NaAlF4(010) (Cmcm) contacted by PdHg(101) (P4/mmm) by ML-r²SCAN+rVV10 with HSE06 band edges (remark: this method failed a lab check) -> Schottky barrier height for electrons 3.85 eV
I4/mmm In(001) on 6H SiC(0001)B by ML-r²SCAN+rVV10 with HSE06 band edges (remark: this method failed a lab check) -> Schottky barrier height for electrons 1.35 eV
P63/mmc Zr(0001) on C2/m PaOBr3(10-1) by ML-r²SCAN+rVV10 with HSE06 band edges (remark: this method failed a lab check) -> Schottky barrier height for electrons 0.40 eV
Bi2GeTe4(0001) (R-3m) contacted by Cd(0001) (P63/mmc) by ML-r²SCAN+rVV10 with HSE06 band edges (remark: this method failed a lab check) -> Schottky barrier height for electrons -0.61 eV
PrOCl(001) (P4/nmm) contacted by Ir3Ge7(110) (Im-3m) by ML-r²SCAN+rVV10 with HSE06 band edges (remark: this method failed a lab check; 4f levels left out) -> Schottky barrier height for electrons 2.25 eV
Ag2MoO4(110) (Fd-3m) contacted by Au(111) (Fm-3m) by ML-r²SCAN+rVV10 with HSE06 band edges (remark: this method failed a lab check) -> Schottky barrier height for electrons 2.03 eV
Fm-3m Al(111) on Pnma SrZrO3(001) by ML-r²SCAN+rVV10 with HSE06 band edges (remark: this method failed a lab check) -> Schottky barrier height for electrons 0.80 eV
Pnma Ni2Si(101) on P43212 Y2Ge2O7(001), fit 2 by ML-r²SCAN+rVV10 with HSE06 band edges (remark: this method failed a lab check) -> Schottky barrier height for electrons 1.56 eV
I4/mmm In(001) on P-43m Cu3TaTe4(100) by ML-r²SCAN+rVV10 with HSE06 band edges (remark: this method failed a lab check) -> Schottky barrier height for electrons 0.61 eV
MgTi2O5(001) (Cmcm) contacted by Pt(111) (Fm-3m) by ML-r²SCAN+rVV10 with HSE06 band edges (remark: this method failed a lab check) -> Schottky barrier height for electrons 1.81 eV
CaO(100) (Fm-3m) contacted by PtSi(100) (Pnma) by ML-r²SCAN+rVV10 with HSE06 band edges (remark: this method failed a lab check) -> Schottky barrier height for electrons 1.73 eV
GaPO4(0001) (P3121) contacted by NbAs(103) (I41md) by ML-r²SCAN+rVV10 with HSE06 band edges (remark: this method failed a lab check) -> Schottky barrier height for electrons 2.68 eV
PbSe(110) (Fm-3m) contacted by Pd3S(001) (Cmcm), fit 2 by ML-r²SCAN+rVV10 with HSE06 band edges (remark: this method failed a lab check) -> Schottky barrier height for electrons 0.05 eV
P63/mmc Mg(0001) on Pmc21 ScAlN2(100) [wurtzite (11-20)] by ML-r²SCAN+rVV10 with HSE06 band edges (remark: this method failed a lab check) -> Schottky barrier height for electrons 1.69 eV
P63/mmc Hf(0001) on P213 FeSi(100) by ML-r²SCAN+rVV10 with HSE06 band edges (remark: this method failed a lab check) -> Schottky barrier height for electrons 0.80 eV
Cu3NbSe4(100) (P-43m) contacted by Nb(100) (Im-3m) by ML-r²SCAN+rVV10 with HSE06 band edges (remark: this method failed a lab check) -> Schottky barrier height for electrons 0.87 eV
La2Hf2O7(110) (Fd-3m) contacted by Au(111) (Fm-3m) by ML-r²SCAN+rVV10 with HSE06 band edges (remark: this method failed a lab check) -> Schottky barrier height for electrons 3.21 eV
ZnSe(110) (F-43m) contacted by TaN(100) (Fm-3m) by ML-r²SCAN+rVV10 with HSE06 band edges (remark: this method failed a lab check) -> Schottky barrier height for electrons 0.68 eV
Pm-3m ErMg(110) on Pm-3m CsPbF3(100) by ML-r²SCAN+rVV10 with HSE06 band edges (remark: this method failed a lab check; 4f levels left out) -> Schottky barrier height for electrons 1.07 eV
Fm-3m Ag(100) on I-42m Cu2ZnGeS4(001) by ML-r²SCAN+rVV10 with HSE06 band edges (remark: this method failed a lab check) -> Schottky barrier height for electrons 0.58 eV
Fm-3m TbAs(100) on R-3c AlF3(0001) by ML-r²SCAN+rVV10 with HSE06 band edges (remark: this method failed a lab check; 4f levels left out) -> Schottky barrier height for electrons 2.82 eV
Pnma SrRuO3(100) on F-43m ZnS(110), fit 2 by ML-r²SCAN+rVV10 with HSE06 band edges (remark: this method failed a lab check) -> Schottky barrier height for electrons 1.85 eV
BaSnO3(110) (Pm-3m) contacted by Fe(100) (Im-3m), fit 2 by ML-r²SCAN+rVV10 with HSE06 band edges (remark: this method failed a lab check) -> Schottky barrier height for electrons -0.53 eV
SnO2(101) (P42/mnm) contacted by Al(100) (Fm-3m) by ML-r²SCAN+rVV10 with HSE06 band edges (remark: this method failed a lab check) -> Schottky barrier height for electrons -0.37 eV
DyCl3(021) (Cmcm) contacted by Sr(0001) (P63/mmc) by ML-r²SCAN+rVV10 with HSE06 band edges (remark: this method failed a lab check; 4f levels left out) -> Schottky barrier height for electrons 0.21 eV
SrIn2P2(10-10) (P63/mmc) contacted by Pb(110) (Fm-3m), fit 4 by ML-r²SCAN+rVV10 with HSE06 band edges (remark: this method failed a lab check) -> Schottky barrier height for electrons 1.33 eV
Al2O3(01-12) (R-3c) contacted by Cd(0001) (P63/mmc) by ML-r²SCAN+rVV10 with HSE06 band edges (remark: this method failed a lab check) -> Schottky barrier height for electrons 3.61 eV
Ba2ZrS4(001) (I4/mmm) contacted by Nb5Se4(100) (I4/m) by ML-r²SCAN+rVV10 with HSE06 band edges (remark: this method failed a lab check) -> Schottky barrier height for electrons -0.36 eV
Ag2SiS3(001) (P21/c) contacted by Ti2O(0001) (P-3m1) by ML-r²SCAN+rVV10 with HSE06 band edges (remark: this method failed a lab check) -> Schottky barrier height for electrons 0.69 eV
InF3(01-12) (R-3c) contacted by Ca(100) (Fm-3m), fit 2 by ML-r²SCAN+rVV10 with HSE06 band edges (remark: this method failed a lab check) -> Schottky barrier height for electrons -0.20 eV
AlSb(110) (F-43m) contacted by MoN(11-20) (P63mc), fit 3 by ML-r²SCAN+rVV10 with HSE06 band edges (remark: this method failed a lab check) -> Schottky barrier height for electrons 0.93 eV
Mg2PN3(100) (Cmc21) contacted by MoP(0001) (P-6m2) by ML-r²SCAN+rVV10 with HSE06 band edges (remark: this method failed a lab check) -> Schottky barrier height for electrons 2.61 eV